According to ML-DFT-r2SCAN, the NbB2/InP(110) interface has an interface energy of 1.22 J/m².

According to ML-DFT-r2SCAN, Nb3Os on diamond(111) has an interface energy of 3.32 J/m².

At the ML-DFT-r2SCAN level, the ScRh3/In2AsP(001) interface shows an interface energy of -0.28 J/m².

According to ML-DFT-r2SCAN, the NiAs/AlN(000-1) interface has an interface energy of 1.99 J/m².

At the ML-DFT-r2SCAN level, the ZrGa2/CdZnTe2(110) interface shows an interface energy of 0.83 J/m².

At the ML-DFT-r2SCAN level, the NbCo2Ga/CdSe(0001) interface shows an interface energy of 1.09 J/m².

At the ML-DFT-r2SCAN level, the MgAg/CdZnTe2(001) interface shows an interface energy of 0.06 J/m².

According to ML-DFT-r2SCAN, the VRh/Si(110) interface has an interface energy of -0.61 J/m².

At the ML-DFT-r2SCAN level, the VPt/AlGaN2(000-1) interface shows an interface energy of 1.12 J/m².

According to ML-DFT-r2SCAN, the WB/4H-SiC(000-1) interface has an interface energy of 2.41 J/m².

At the ML-DFT-r2SCAN level, the YAu/InP(110) interface shows an interface energy of -0.68 J/m².

At the ML-DFT-r2SCAN level, TiNi2Ga on InGaP2(001) shows an interface energy of 0.32 J/m².

According to ML-DFT-r2SCAN, the NbC/Si(110) interface has an interface energy of 0.70 J/m².

At the ML-DFT-r2SCAN level, the Ti5Te4/3C-SiC(110) interface shows an interface energy of 1.88 J/m².

At the ML-DFT-r2SCAN level, CuSe2 on Si(001), with segregated O shows an interface energy of -0.73 J/m².

At the ML-DFT-r2SCAN level, NiSi2 on GaN(0001) shows an interface energy of 1.21 J/m².